Output of a DFT surrogate (not simulated directly):

| Compound | Space group | System | Theory | Remark | Result |
|---|---|---|---|---|---|
| C17H12ClNO5 | P-1 | - | ML-r²SCAN+rVV10 | - | static relative permittivity 4.3 |
| Fe3P2 (101) | I4/mmm, #139 | - | ML-DFT-r2SCAN | - | E_vac − EF 4.7 eV |
| CeLaSb | I4/mmm | (001) surface | ML-RPBE | - | sulfur adsorption energy calculated with the RPBE functional -2.5 eV |
| CdH16C15BrNO5 | P-1, #2 | Se_{Br} defect | an ML model of the study of a defect (r²SCAN, against HSE06's band edges) | further charges may be stable | defect formation energy E_f (EF at midgap, most favorable chemical potentials) 1.4 eV |
| SrSnO3/La0.5Y0.5ScO3 on PbHfO3(001) | - | - | an ML model of a dielectric-dependent hybrid+SOC | this method failed a lab check | valence-band edge of SrSnO3 above that of La0.5Y0.5ScO3 -0.6 eV |
| langasite-type Sr3Al3NbSi2O14 | - | - | ML-DFT-r2SCAN | - | electronic contribution to the dielectric constant from r2SCAN 3.1 |
| BaMg2As2 (13-1) | Pm, #6 | - | ML-r²SCAN+rVV10 | - | ionization potential 3.8 eV |
| Er2HfS5 | C2/m, #12 | - | ML-r²SCAN+rVV10 | - | directionally averaged lattice thermal conductivity κl at room temperature for a monoisotopic composition (Peierls–Boltzmann equation, r2SCAN) 5 W/mK |
| a-Zr0.41Hf0.33Al0.16Si0.1O1.92 | - | - | ML-r²SCAN+rVV10 | a learned potential made the glass | Young's modulus E 135 GPa |
| amorphous La47Ti19Sb19Nb15 oxide | - | - | ML-DFT-r2SCAN | a learned potential made the glass | static dielectric constant ε0 21 |
| Sb2Se3 | Pnma, #62 | Er_{Sb} defect, in the growth that favours it most | ML-r²SCAN+rVV10 with HSE06 band edges | further charges may be stable | defect formation enthalpy with the Fermi energy at midgap 0.4 eV |
| Gd2SnB2O8 | Pbcn | - | ML-DFT-r2SCAN | - | mh 8 mₑ |
| ML antimonene contacted by TiSe2 | - | - | ML-r²SCAN+rVV10 with HSE06 band edges | this method failed a lab check | n-type Schottky barrier 1.6 eV |
| Ni7InP2 (211) | I4/mmm, #139 | - | ML-DFT-r2SCAN | - | E_vac − EF 4.6 eV |
| WFePt6 | C2/m, #12 | - | ML-DFT-r2SCAN | - | bare plasma frequency ωpl 3.2 eV |
| Zr7SnO16 | P-1, #2 | - | ML-DFT-r2SCAN | - | compression modulus 189 GPa |
| Ca3LaHf3InGa8Au4 | Imm2, #44 | - | ML-DFT-r2SCAN | - | estimated energy band gap 0.0 eV |
| FeTa2 | I41/amd, #141 | - | ML-DFT-r2SCAN | - | resistivity ρ at 300 K 40 μΩ·cm |
| ML Bi2Se3 contacted by IrTe2 | - | - | ML-r²SCAN+rVV10 | - | work of separation without relaxation 0.3 J m-2 |
| Sb(0001) on VB(101) (CrB structure) | - | - | ML-r²SCAN+rVV10 | this method failed a lab check | work of separation 1.5 J m-2 |
| Hf3Cu4Ni2Sn6Pt (01-11) | P3m1, #156 | - | ML-DFT-r2SCAN | - | E_vac − EF 4.4 eV |
| Ag2CdSnSe3S | P1, #1 | N_{S} defect, in the growth that favours it most | ML-r²SCAN+rVV10 with HSE06 band edges | further charges may be stable | defect formation enthalpy with the Fermi energy at midgap 3.5 eV |
| glassy Ge22B9.1Si3.8O65.2 | - | - | ML-r²SCAN+rVV10 | a learned potential made the glass | density 3.1 g/cm3 |
| In6MgSb | I4/mmm, #139 | - | ML-DFT-r2SCAN | - | bare plasma frequency ωpl 7.3 eV |